Machine-learning estimates, not calculations

| formula | method | remark | work of separation [J m-2] |
|---|---|---|---|
| Cr (110) deposited on ReO3 (110) (rhenium trioxide type) | ML-estimated r2SCAN+rVV10 | this method has passed no lab check, and failed one on pairs that react | 2.4 |
| I4/mcm Nb5Si3(100) on I4/mcm W5Si3(100) | ML-estimated r2SCAN+rVV10 | - | 3.7 |
| Re (0001) deposited on Ca-terminated CaTiO3 (010) (orthorhombic perovskite type) | ML-estimated r2SCAN+rVV10 | this method failed a lab check: a work of adhesion's change between two substrates | 1.2 |
| rhombohedral RbLaSe2 (0001) covered by rutile RuO2 (100) | ML-estimated r2SCAN+rVV10 | this method failed a lab check: work of separation | 0.4 |
| I4/mcm Ir3Si(101) on Fm-3m NdTe(100) | ML-estimated r2SCAN+rVV10 | - | 2.7 |
| Nb (110) deposited on MoN-terminated MoN (11−20) (δ-MoN type) | ML-estimated r2SCAN+rVV10 | this method has passed no lab check, and failed one on pairs that react | 4.5 |
| cubic BaNbO3 (110) covered by tetragonal WB (001) | ML-estimated r2SCAN+rVV10 | - | 1.6 |
| Fm-3m CoSi2(110) on Pm-3m CsPbF3(110) | ML-estimated r2SCAN+rVV10 | this method failed a lab check: work of separation | 0.9 |